- Si₀.₅₃₁₂₅Ge₀.₄₆₈₇₅/Ge₀.₈₇₅Sn₀.₁₂₅ interface, coherently strained to (001)-oriented Si: ML-HSE06 + spin-orbit coupling (remark: this method failed a lab check) valence band lineup (first layer measured from the second layer) -0.83 eV
- GaAs0.0625P0.9375/In0.0625Al0.9375P on InP(001): ML-HSE06 + spin-orbit coupling (remark: this method failed a lab check) valence band lineup (first layer measured from the second layer) 0.56 eV
- In₀.₅₆₂₅Al₀.₄₃₇₅P/In₀.₃₁₂₅Al₀.₆₈₇₅As₀.₇₅P₀.₂₅ interface, coherently strained to (001)-oriented In₀.₃₇₅Al₀.₆₂₅As: ML-HSE06 + spin-orbit coupling (remark: this method failed a lab check) valence band lineup (first layer measured from the second layer) -0.21 eV
- In0.375Al0.375Ga0.25As/AlAs0.5625Sb0.4375 on In0.75Al0.25As(001): ML-HSE06 + spin-orbit coupling (remark: this method failed a lab check) valence band lineup (first layer measured from the second layer) -0.03 eV
- In₀.₆₈₇₅Ga₀.₃₁₂₅As/Al₀.₅Ga₀.₅As₀.₄₃₇₅Sb₀.₅₆₂₅ interface, coherently strained to (001)-oriented InP: ML-HSE06 + spin-orbit coupling (remark: this method failed a lab check) valence band lineup (first layer measured from the second layer) -0.19 eV
- Al₀.₇₅Ga₀.₂₅As/GaAs interface, coherently strained to (110)-oriented GaAs: ML-HSE06 + spin-orbit coupling (remark: this method failed a lab check) valence band lineup (first layer measured from the second layer) -0.44 eV
- Al₀.₁₂₅Ga₀.₈₇₅As₀.₃₇₅P₀.₆₂₅/Hg₀.₁₂₅Mg₀.₈₇₅S interface, coherently strained to (110)-oriented Zn₀.₄₃₇₅Mg₀.₅₆₂₅S: ML-HSE06 + spin-orbit coupling (remark: this method failed a lab check) valence band lineup (first layer measured from the second layer) 1.75 eV
- Si/Zn₀.₇₈₁₂₅Ge₀.₂₁₈₇₅ interface, coherently strained to (001)-oriented Si: ML-HSE06 + spin-orbit coupling (remark: this method failed a lab check) valence band lineup (first layer measured from the second layer) -0.61 eV
- Al₀.₂₅Ga₀.₇₅As₀.₉₃₇₅P₀.₀₆₂₅/Al₀.₄₃₇₅Ga₀.₅₆₂₅As interface, coherently strained to (001)-oriented GaAs: ML-HSE06 + spin-orbit coupling (remark: this method failed a lab check) valence band lineup (first layer measured from the second layer) 0.09 eV
- GaAs₀.₃₇₅Sb₀.₆₂₅/In₀.₂₅Al₀.₇₅As₀.₆₂₅Sb₀.₃₇₅ interface, coherently strained to (001)-oriented InAs: ML-HSE06 + spin-orbit coupling (remark: this method failed a lab check) valence band lineup (first layer measured from the second layer) 0.47 eV
- Zn₀.₀₆₂₅Cd₀.₉₃₇₅Te/Hg₀.₅₆₂₅Mg₀.₄₃₇₅Te interface, coherently strained to (001)-oriented MgTe: ML-HSE06 + spin-orbit coupling (remark: this method failed a lab check) valence band lineup (first layer measured from the second layer) 0.00 eV
- ZnSe₀.₅Te₀.₅/AlAs₀.₃₇₅P₀.₆₂₅ interface, coherently strained to (001)-oriented GaAs: ML-HSE06 + spin-orbit coupling (remark: this method failed a lab check) valence band lineup (first layer measured from the second layer) 0.54 eV
- Ge/AlAs₀.₇₅P₀.₂₅ interface, coherently strained to (001)-oriented Si₀.₇₁₈₇₅Ge₀.₂₈₁₂₅: ML-HSE06 + spin-orbit coupling (remark: this method failed a lab check) valence band lineup (first layer measured from the second layer) 1.36 eV
- Al0.125Ga0.875Sb/In0.125Ga0.875Sb on GaSb(001): ML-HSE06 + spin-orbit coupling (remark: this method failed a lab check) valence band lineup (first layer measured from the second layer) -0.10 eV
- GaSb/In0.25Al0.5625Ga0.1875As0.5625Sb0.4375 on InSb(001): ML-HSE06 + spin-orbit coupling (remark: this method failed a lab check) valence band lineup (first layer measured from the second layer) 0.33 eV
- In₀.₅₆₂₅Ga₀.₄₃₇₅As₀.₂₅P₀.₇₅/In₀.₈₇₅Ga₀.₁₂₅As interface, coherently strained to (001)-oriented GaP₀.₂₅Sb₀.₇₅: ML-HSE06 + spin-orbit coupling (remark: this method failed a lab check) valence band lineup (first layer measured from the second layer) -0.21 eV